Learned estimates of DFT results (not simulated directly)

Calculations on a lithium-for-beryllium substitution in Be2GeSiP4 (space group I-4, #82) (in the growth that favours it most) with ML-r²SCAN with HSE06 band edges (remark: further charges may be stable) yield a formation energy (E_F = E_g/2) of 1.03 eV.